These calculated values have been blurred a little, so none is exact.

For In$_{0.75}$Ga$_{0.25}$As$_{0.5625}$Sb$_{0.4375}$/Al$_{0.875}$In$_{0.125}$Sb grown on GaSb(001), the approximate HSE06 + SOC valence-band offset (In$_{0.75}$Ga$_{0.25}$As$_{0.5625}$Sb$_{0.4375}$ minus In$_{0.125}$Al$_{0.875}$Sb) is 0.12 eV.
With the approximate HSE06 hybrid DFT functional, the valence-band offset (Si$_{0.75}$Ge$_{0.25}$ minus Si) for the interface of Si0.75Ge0.25 on Si(110) (remark: the alloy is an ordered stand-in) works out to 0.32 eV.
For substitutional Hf on the Zr site neighboring substitutional Ti on the Zr site in monoclinic ZrO$_2$, the transition level ε(1-/2-) measured from the VBM at the approximate PBE0 level of theory is about 5.15 eV.
For Cd in place of Al, Ga or In at the interface of In0.5Al0.5P on In0.5Ga0.5P(001) (0.78×10¹⁴ per cm²), the approximate r2SCAN meta-GGA interfacial segregation energy relative to bulk In$_{0.5}$Al$_{0.5}$P is about -0.14 eV.
The short answer is that the approximate HSE06 hybrid DFT E$_{rel}$ (P site, InP atomic layer 2, main interface site = 0) for the S-on-As or S-on-P substitutional defect at the interface of In$_{0.5}$Al$_{0.5}$As on (001) InP (1.43×10¹⁴ per cm²) is about 0.04 eV.
In this work, the E$_m$ (3D) for Si migration by the vacancy mechanism in Ir (Fm-3m, fcc, on Ir's site, paired with a vacancy of Ir) at the approximate r2SCAN meta-GGA level is about 1.38 eV.
Approximate PBE0 predicts the binding energy E$_b$ for Mg$_{\mathrm{Hf}}^{2-}$ + N$_{\mathrm{O}}^{2+}$ → (Mg$_{\mathrm{Hf}}$-N$_{\mathrm{O}}$)$^{0}$ (> 0 is attractive) for substitutional Mg on the Hf site neighboring substitutional N on the O site in HfZrO$_4$ (Pc, monoclinic, an ordered alloy) (remark: the host may rearrange around Mg_Hf–N_O(0)) to be 1.33 eV.
Estimated conduction-band offset (LaOBr minus LaOCl) for LaOBr on LaOCl (approximate r²SCAN+rVV10 with HSE06 band edges): -0.7 eV.
The p-type barrier height that approximate r²SCAN+rVV10 with HSE06 band edges assigns to orthorhombic BaPd(010) on top of olivine-type BeAl$_2$O$_4$(010) (remark: this method failed a lab check: a barrier's change between two metals on one substrate) is about 5.30 eV.
The table lists the approximate HSE06 hybrid DFT energy of the highest-lying transition state in which the impurity atom moves for vacancy-mediated Ge diffusion on the In sublattice in bixbyite In$_2$O$_3$ (charge state -2) as 2.66 eV.
In the approximate HSE06 hybrid DFT description of the Ga vacancy neighboring the O vacancy in InGaZnO$_4$ (P2/m, monoclinic, an ordered alloy) (remark: the host may rearrange around v_Ga–v_O(+2); a lower state of v_Ga–v_O(+2) may be missing; the host may rearrange around v_Ga(0); v_Ga can rearrange into a lower defect), the binding energy E$_b$ for Fermi energy at the valence band edge (> 0 is attractive) is about 1.40 eV.
The valence-band offset (In$_{0.375}$Ga$_{0.625}$As$_{0.375}$P$_{0.625}$ minus Al$_{0.4375}$Ga$_{0.5625}$As) obtained with approximate HSE06 + SOC for In$_{0.375}$Ga$_{0.625}$As$_{0.375}$P$_{0.625}$/Ga$_{0.5625}$Al$_{0.4375}$As grown on GaAs(001) is about -0.1 eV.
Property: work of separation; system: Fd-3m Ti2C(111) on P21/m Pt6Si5(001); approximate r²SCAN+rVV10 value: 4.9 J m-2.
The approximate r²SCAN+rVV10 with HSE06 band edges functional places the valence-band offset (SiO$_2$ minus InGaAs$_2$) for the trigonal SiO$_2$(01-11)/tetragonal InGaAs$_2$(100) [zincblende (110)] heterointerface at -4.1 eV.
In the approximate r²SCAN+rVV10 with HSE06 band edges description of Fm-3m ZrB12(111) on P-3m1 SrMg2Sb2(0001) (remark: this method failed a lab check: a barrier's change between two metals on one substrate), the n-type barrier height is about 1.0 eV.
The valence-band offset (In$_{0.8125}$Al$_{0.1875}$As$_{0.75}$P$_{0.25}$ minus In$_{0.8125}$Ga$_{0.1875}$P) that approximate HSE06 + SOC assigns to In$_{0.8125}$Al$_{0.1875}$As$_{0.75}$P$_{0.25}$/Ga$_{0.1875}$In$_{0.8125}$P grown on InP(001) is 0.36 eV.
